Estimates for ideal, clean interfaces

{"compound": "film of LaZn5(0001) [P6/mmm] on Nb5N6(0001) [P6_3/mcm]", "method": "estimated r2SCAN+rVV10", "work of separation per unit area [J/m2]": 2.7}
{"compound": "film of RuAl(100) [Pm-3m] on RuP2(010) [Pnnm]", "method": "estimated r2SCAN+rVV10", "remark": "this method failed a lab check: work of separation", "work of separation per unit area [J/m2]": 4.5}
{"compound": "film of NbB2(11-20) [P6/mmm] on FeCo(110) [Pm-3m]", "method": "estimated r2SCAN+rVV10", "work of separation per unit area [J/m2]": 4.3}
{"compound": "Pm-3n Nb3Ge(111) on Pmn21 Cu2HgSiS4(010)", "method": "estimated r2SCAN+rVV10", "remark": "this method failed a lab check: work of separation", "work of separation per unit area [J/m2]": 2.6}
{"compound": "film of Pr2O2S(01-11) [P-3m1] on AlGaN2(010) [Pmc2_1] [wurtzite (10-10)]", "method": "estimated r2SCAN+rVV10", "work of separation per unit area [J/m2]": 1.3}
{"compound": "P4/mbm Hf3Ge2(110) on P42/mnm MoO2(101)", "method": "estimated r2SCAN+rVV10", "work of separation per unit area [J/m2]": 3.7}
{"compound": "film of WB2(0001) [P6_3/mmc] on ZnGeO3(0001) [R-3]", "method": "estimated r2SCAN+rVV10", "remark": "this method failed a lab check: work of separation", "work of separation per unit area [J/m2]": 2.2}
{"compound": "P4/mmm TiAl(001) on Pnma TaVO5(100)", "method": "estimated r2SCAN+rVV10", "remark": "this method failed a lab check: work of separation", "work of separation per unit area [J/m2]": 3.1}
{"compound": "film of ZrB2(10-11) [P6/mmm] on LaSb(100) [Fm-3m]", "method": "estimated r2SCAN+rVV10", "work of separation per unit area [J/m2]": 2.1}
{"compound": "P4/nmm ZrS(001) on Pnma PtSi(011)", "method": "estimated r2SCAN+rVV10", "work of separation per unit area [J/m2]": 1.1}
{"compound": "film of FeAl3Si2(100) [Pbcn] on Ag3Sn(021) [Pmmn]", "method": "estimated r2SCAN+rVV10", "work of separation per unit area [J/m2]": 1.8}
{"compound": "Fm-3m Tl2PtCl6(110) on Pnma Bi2S3(100)", "method": "estimated r2SCAN+rVV10", "work of separation per unit area [J/m2]": 0.2}
{"compound": "film of Tm2O2S(0001) [P-3m1] on LiO(10-12) [P6_3/mmc]", "method": "estimated r2SCAN+rVV10", "work of separation per unit area [J/m2]": 1.3}
{"compound": "I-42d MgSiAs2(001) on Fd-3m ZnGa2O4(100)", "method": "estimated r2SCAN+rVV10", "work of separation per unit area [J/m2]": 2.9}
{"compound": "film of Pd3S(001) [Cmcm] on HfSe2(0001) [P-3m1]", "method": "estimated r2SCAN+rVV10", "remark": "this method failed a lab check: work of separation", "work of separation per unit area [J/m2]": 1.1}
{"compound": "film of TiB2(0001) [P6/mmm] on GeO2(100) [P4_2/mnm]", "method": "estimated r2SCAN+rVV10", "remark": "this method failed a lab check: work of separation", "work of separation per unit area [J/m2]": 5.1}
{"compound": "film of ScNi2(111) [Fd-3m] on TiCoSb(100) [F-43m]", "method": "estimated r2SCAN+rVV10", "remark": "this method failed a lab check: work of separation", "work of separation per unit area [J/m2]": 2.9}
{"compound": "film of AuBr(001) [P4_2/ncm] on CdSe(10-10) [P6_3mc]", "method": "estimated r2SCAN+rVV10", "work of separation per unit area [J/m2]": 0.2}
{"compound": "film of WSe2(0001) [P6_3/mmc] on CaO2(001) [I4/mmm]", "method": "estimated r2SCAN+rVV10", "work of separation per unit area [J/m2]": 0.3}
{"compound": "film of SrHg(111) [Pm-3m] on V2AlC(0001) [P6_3/mmc]", "method": "estimated r2SCAN+rVV10", "work of separation per unit area [J/m2]": 2.4}
{"compound": "film of NbTe4(100) [P4/mcc] on LaMg(110) [Pm-3m]", "method": "estimated r2SCAN+rVV10", "work of separation per unit area [J/m2]": 1.9}
{"compound": "film of ZrO2(111) [Fm-3m] on SnSb2Te4(0001) [R-3m]", "method": "estimated r2SCAN+rVV10", "work of separation per unit area [J/m2]": 0.3}
{"compound": "C2/m NbAs2(10-1) on F-43m CdTe(110)", "method": "estimated r2SCAN+rVV10", "remark": "this method failed a lab check: work of separation", "work of separation per unit area [J/m2]": 0.5}
{"compound": "film of TbZn(100) [Pm-3m] on Pd4Se(001) [P-42_1c]", "method": "estimated r2SCAN+rVV10", "work of separation per unit area [J/m2]": 4.3}
{"compound": "P42/mnm IrO2(110) on P4/mbm KAlF4(001)", "method": "estimated r2SCAN+rVV10", "remark": "this method failed a lab check: work of separation", "work of separation per unit area [J/m2]": 0.2}
{"compound": "P63/mcm Zr5Al3C(10-10) on P-4m2 AlGaAs2(100) [zincblende (110)]", "method": "estimated r2SCAN+rVV10", "remark": "this method failed a lab check: work of separation", "work of separation per unit area [J/m2]": 2.1}
{"compound": "film of Sn(110) [I4_1/amd] on SiC(111)B [F-43m]", "method": "estimated r2SCAN+rVV10", "remark": "this method failed a lab check: work of separation", "work of separation per unit area [J/m2]": 2.2}
{"compound": "film of Ti(0001) [P6_3/mmc] on BeS(100) [F-43m]", "method": "estimated r2SCAN+rVV10", "remark": "this method failed a lab check: work of separation", "work of separation per unit area [J/m2]": 2.2}
{"compound": "film of Cu(110) [Fm-3m] on MoTe2(0001) [P6_3/mmc]", "method": "estimated r2SCAN+rVV10", "remark": "this method failed a lab check: work of separation", "work of separation per unit area [J/m2]": 1.1}
{"compound": "film of Pt3Ge2(101) [Pnma] on MoP(10-10) [P-6m2]", "method": "estimated r2SCAN+rVV10", "work of separation per unit area [J/m2]": 2.1}
{"compound": "film of OsAl2(001) [I4/mmm] on YPtSb(110) [F-43m]", "method": "estimated r2SCAN+rVV10", "work of separation per unit area [J/m2]": 2.3}
{"compound": "I4/mcm Zr2Ni(110) on Fm-3m SnTe(100)", "method": "estimated r2SCAN+rVV10", "remark": "this method failed a lab check: work of separation", "work of separation per unit area [J/m2]": 2.6}